Estimated by a model fitted to DFT

HfO2, Mn interstitial in the 0 charge state, monoclinic by ML-r2SCAN => kinetic barrier to long-range diffusion 2.64 eV
Si2N2O (Cmc21), first-neighbour pair formed by substitutional Li on the Si site and Ca substituting for Si by surrogate HSE06 (remark: shallow levels aren't counted) => transition level above valence band (0/-1) 1.56 eV
α-Al2O3 (R-3c), complex of one C atom in place of a host Al atom and S at a site normally held by O at nearest-neighbour separation by ML-estimated HSE06 => binding energy of the neutral pair 1.99 eV
diamond cubic Si (Fd-3m), F_i-K_i pair by estimated HSE06 => binding energy (positive if they attract) (F_i(+1) + K_i(+1) → F_i–K_i(+2)) -0.08 eV
zinc-blende GaAs, one Cl atom in an interstitial position directly beside O on the As sublattice by ML-estimated HSE06 => binding energy (positive if they attract) (Fermi level at the valence band's top) 0.68 eV
HfZrO4 (Pc), nearest-neighbour configuration of Y at a site normally held by Hf and Ta occupying one Zr site, an ordered alloy by ML-HSE06 => fixed-charge binding energy (q = 0) 0.24 eV
β-Ga2O3, nearest-neighbour pair of La on the Ga sublattice and the C-on-O substitution by ML-estimated HSE06 => complex binding energy with E_F at the conduction band's bottom -0.47 eV
MgO (Fm-3m), nearest-neighbour pair of a vacancy on the Mg sublattice and substitutional Sb on the Mg site by ML-estimated HSE06 (remark: shallow levels aren't counted) => ε(-1/-3) referenced to the valence band edge 6.23 eV
zinc-blende GaP (F-43m), nearest-neighbour configuration of a single C atom replacing P and the Be-on-Ga substitution by surrogate HSE06 (remark: shallow levels aren't counted) => 0/-1 charge-state transition energy above the VBM 0.04 eV
cubic ZnS, Hf replacing a Zn atom paired with a Cl interstitial by ML-predicted HSE06 (remark: shallow levels aren't counted) => thermodynamic 0/-1 level above the valence band 2.91 eV
C (Fd-3m), Re_C–V_C pair, q = +1, diamond-cubic by ML-predicted r2SCAN => kinetic barrier to long-range diffusion 9.26 eV
fluorite CaF2, complex of substitutional Sb on the Ca sublattice and Se in place of one F atom by estimated HSE06 => pair binding energy (Sb_Ca(+1) + Se_F(+1) → Sb_Ca–Se_F(+2)) 0.35 eV
LiTaO3, Ca interstitial, q = +2, rhombohedral by ML-predicted r2SCAN => migration barrier 2.21 eV
wurtzite ZnO, extra Ni atom between lattice sites paired with Mg on the Zn sublattice at nearest-neighbour distance by estimated HSE06 => pair binding energy for a Fermi level at the valence band's top -0.02 eV
bulk hexagonal BN, C_N-Ge_B complex by estimated HSE06 (remark: shallow levels aren't counted) => ε(0/-2) above the valence band maximum 4.79 eV
SiC (F-43m), Lu hopping via vacancies, 3C, on Si's site, paired with a vacancy of Si, charge -1 by estimated r2SCAN => diffusion barrier 4.64 eV